1. La4Mg3Ni (space group P4/mmm): ML-DFT (r2SCAN) mean field temperature 80 K